AlGaSbAs (R3m), H interstitial by an ML model of the study of a defect (r²SCAN, against HSE06's band edges) (remark: further charges may be stable) → mid-gap defect formation energy in the most favourable chemical-potential limit 1.69 eV
β-Al0.25In0.5Ga1.25O3/β-Al0.75In0.25GaO3 on β-Al0.75Ga1.25O3(001) by an ML model of a dielectric-dependent hybrid with spin–orbit coupling (remark: this method failed a lab check) → conduction-band edge of β-Al0.75In0.25GaO3 above that of β-Al0.25In0.5Ga1.25O3 0.70 eV
intermetallic SrIr3Al2 (P6/mmm) by ML-DFT (r2SCAN) → E_form -0.72 eV per atom
Pnma HfSi(001) on Pm-3m BaNbO3(100) by ML-r²SCAN+rVV10 (remark: this method failed a lab check) → work of interfacial separation 2.10 J/m2
amorphous Zr70Bi30 oxide by ML-r²SCAN+rVV10 (remark: a learned potential made the glass) → density (d) 6.52 g/cm3
AlGaSb (Al fraction 0.3125)/AlAsSb (Sb fraction 0.375) interface grown on GaSb(001) by ML-HSE06 with spin–orbit coupling (remark: this method failed a lab check) → conduction-band edge of AlAs0.625Sb0.375 above that of Al0.3125Ga0.6875Sb -0.24 eV
copper stannate (CuSnO3) (C2/c), at T = 300 K by ML-r²SCAN+U → isotopically pure κ_ph 10.4 W m-1 K-1
tetragonal Cu2CdGeSe4(001)/cubic BaSnO3(100) by ML-r²SCAN+rVV10 (remark: this method failed a lab check) → work of interfacial separation 0.86 J/m2
amorphous Ge25.1Ga11.8O53.7N9.5 by ML-r²SCAN+rVV10 (remark: a learned potential made the glass) → Young's modulus 79 GPa
monolayer HfSe2 contacted by TaC(100) by ML-r²SCAN+rVV10 → unrelaxed W_sep 0.92 J/m2
NiBe2SO6 (P2_1) by ML-r²SCAN+U and HSE06 → high-frequency dielectric constant 2.98
ordered Zn4As2.5P0.5 (F-43m) by ML-DFT (r2SCAN) → intraband plasma frequency 2.78 eV